Rough figures, taken from calculations and perturbed at random.

Approximate HSE06 segregation energy (from the interior of InP) for selenium sitting on arsenic or phosphorus sites where the In0.5Al0.5As layer meets the underlying InP(001) (1.43×10¹⁴/cm²): about -0.06 eV.
The value we adopt for the approximate r²SCAN segregation energy (from the interior of Si) of an interstitial Cu atom at the Si0.5Ge0.5-on-Si(110) interface (0.6×10¹⁴/cm²) (remark: the alloy is an ordered stand-in) is -0.03 eV.
The value we adopt for the approximate r²SCAN segregation energy (from the interior of GaSb) of interstitial Cu at the InAs/GaSb(001) interface (1.33×10¹⁴/cm²) is -0.19 eV.
The approximate r²SCAN result for the segregation energy (from the interior of GaAs) of C substituting for As at the AlAs/GaAs(001) heterointerface (1.56×10¹⁴/cm²) is about -0.42 eV.
The short answer is that the approximate r²SCAN segregation energy (from the interior of Si0.5Ge0.5) for tin replacing germanium or silicon at the interface of Si0.5Ge0.5 grown on (001)-oriented germanium (0.78×10¹⁴/cm²) (remark: the alloy is an ordered stand-in) is 0.0 eV.
Approximate r²SCAN puts the segregation energy (from the interior of Ge) for S in place of Ge or Si at the interface of Ge on Si0.25Ge0.75(001) (1.59×10¹⁴ per cm²) (remark: the alloy is an ordered stand-in) at -0.18 eV.
For Zn in place of Ge or Si at the interface of Ge on Si(001) (1.69×10¹⁴ per cm²), the segregation energy (from the interior of Ge) at the approximate r²SCAN level of theory is 0.10 eV.
Our approximate r²SCAN estimate of the segregation energy (from the interior of Si) for Sb substituting for Si at the interface between GaP and the Si(001) substrate (0.84×10¹⁴/cm²) is about 0.1 eV.
If you need the segregation energy (from the interior of Si) for S substituting for Ge or Si at the Si0.5Ge0.5/Si(111) heterointerface (1.95×10¹⁴/cm²) (remark: the alloy is an ordered stand-in), approximate r²SCAN gives -0.08 eV.
[approximate HSE06] The segregation energy (from the interior of GaAs) for cadmium sitting on aluminum or gallium sites where the Al0.25Ga0.75As layer meets the underlying GaAs(001) (1.56×10¹⁴/cm²) is -0.1 eV.
Checked the approximate r²SCAN segregation energy (from the interior of Si) for Bi_Ge or Bi_Si at the interface between Si and the Si0.75Ge0.25(001) substrate (0.83×10¹⁴/cm²) (remark: the alloy is an ordered stand-in) and got 0.06 eV.
